Properties predicted by machine learning for possibly hypothetical materials (not first-principles results)

ML-HSE06 run on (110) FrRb2SiF7 surface (P4/mbm), from the bulk band edges finished: ionization potential (IP) = 6.7 eV
ML-r²SCAN run on (010) RaCoOS surface (Cmcm), from the bulk band edges finished: ionization potential (IP) = 4.6 eV
ML-r2SCAN+U run on (010) Sr2CaO(PO4)2 surface (Cc), from the bulk band edges finished: ionization potential (IP) = 6.5 eV
ML-HSE06 run on (100) CdCo3S4 surface (P-43m), from the bulk band edges finished: ionization potential (IP) = 6.5 eV
ML-r2SCAN+U run on (01-12) CoGe(BO3)2 surface (R-3), from the bulk band edges finished: ionization potential (IP) = 8.1 eV
ML-HSE06 run on (-111) Ba4MgRe2Hg2O12 surface (P-1), from the bulk band edges finished: ionization potential (IP) = 4.6 eV
ML-r2SCAN+rVV10 run on Si3PCl (Pmn21), (103) surface, from the bulk band edges finished: ionization potential (IP) = 5.5 eV
ML-HSE06 run on (100) BiGa2S4 surface (P4/nnc), from the bulk band edges finished: ionization potential (IP) = 7.1 eV
ML-r²SCAN run on (100) orthorhombic silver gallium sulfide surface, from the bulk band edges finished: ionization potential (IP) = 6.2 eV
ML-HSE06 run on (010) NaCrTiO4 surface (Pmn21), from the bulk band edges finished: ionization potential (IP) = 5.9 eV
ML-r2SCAN+rVV10 run on (101) SmAgSe2 surface (P-421m), from the bulk band edges (remark: 4f levels left out) finished: ionization potential (IP) = 5.4 eV
ML-HSE06 run on (001) HgZn2S3 surface (Cmc21), from the bulk band edges finished: ionization potential (IP) = 6.4 eV